Properties predicted by machine learning for materials that may not exist (not calculations).

Within ML-r2SCAN+rVV10 with HSE06 band edges, a Cd monovacancy in Cd2SbCl2 in No. 14 (in the growth that favours it most) (remark: further charges may be stable) is found to have a formation energy with Fermi level in mid gap of 0.50 eV.

Within an ML model of the study of a defect (r2SCAN+rVV10, against HSE06's band edges), W on As's site in BiAsTe3 in P21/m (remark: further charges may be stable) is found to have a defect's formation energy in mid-gap, under the growth that favours it of 1.56 eV.

Within ML-r2SCAN with HSE06 band edges, C incorporated on the P sublattice in Cs4CuAgP2 in No. 12 (in the growth that favours it most) (remark: further charges may be stable) is found to have a formation energy with Fermi level in mid gap of 3.77 eV.

Within ML-r2SCAN with HSE06 band edges, La incorporated on the Sr sublattice in SrGaAlS4 in No. 125 (in the growth that favours it most) (remark: further charges may be stable) is found to have a formation energy with Fermi level in mid gap of -0.29 eV.

Within an ML model of the study of a defect (r2SCAN+rVV10, against HSE06's band edges), Fe incorporated on the Mg sublattice in magnesium oxide in No. 194 (remark: further charges may be stable) is found to have a defect's formation energy in mid-gap, under the growth that favours it of 0.46 eV.

Within ML-r2SCAN with HSE06 band edges, a P monovacancy in CaP2 in No. 14 (in the growth that favours it most) (remark: further charges may be stable) is found to have a formation energy with Fermi level in mid gap of 1.25 eV.

I incorporated on the Se sublattice in TeSe2 in No. 166 (in the growth that favours it most) was studied in ML-r2SCAN+rVV10 with HSE06 band edges (remark: further charges may be stable), where its formation energy with Fermi level in mid gap equals 0.91 eV.

Within ML-r2SCAN with HSE06 band edges, a Cu monovacancy in Cu2BeSiSeS3 in No. 8 (in the growth that favours it most) (remark: further charges may be stable) is found to have a formation energy with Fermi level in mid gap of -0.23 eV.

F incorporated on the O sublattice in bismuth selenite in No. 14 (in the growth that favours it most) was studied in ML-r2SCAN with HSE06 band edges (remark: further charges may be stable), where its formation energy with Fermi level in mid gap equals 0.78 eV.

Within ML-r2SCAN with HSE06 band edges, a Zn antisite on the Sn site in zinc tin phosphide in No. 122 (in the growth that favours it most) (remark: further charges may be stable) is found to have a formation energy with Fermi level in mid gap of 0.51 eV.

Within ML-r2SCAN with HSE06 band edges, a Mg monovacancy in La3MgAlS7 in No. 173 (in the growth that favours it most) (remark: further charges may be stable) is found to have a formation energy with Fermi level in mid gap of 0.76 eV.

Within ML-r2SCAN with HSE06 band edges, Zr on La's site in La2O2Te in I4/mmm (in the growth that favours it most) (remark: further charges may be stable) is found to have a formation energy with Fermi level in mid gap of 0.32 eV.

Within an ML model of the study of a defect (r2SCAN+rVV10, against HSE06's band edges), a H interstitial in Ag2CdSiS3Se in No. 8 (remark: further charges may be stable) is found to have a defect's formation energy in mid-gap, under the growth that favours it of 1.48 eV.

A Na interstitial in scandium tantalate in No. 30 (in the growth that favours it most) was studied in ML-r2SCAN with HSE06 band edges (remark: further charges may be stable), where its formation energy with Fermi level in mid gap equals 0.85 eV.

A H interstitial in P4ON6 in No. 58 (in the growth that favours it most) was studied in ML-r2SCAN with HSE06 band edges (remark: further charges may be stable), where its formation energy with Fermi level in mid gap equals 1.71 eV.

Ba incorporated on the K sublattice in K3AlAs2 in No. 2 (in the growth that favours it most) was studied in ML-r2SCAN+rVV10 with HSE06 band edges (remark: further charges may be stable), where its formation energy with Fermi level in mid gap equals 0.03 eV.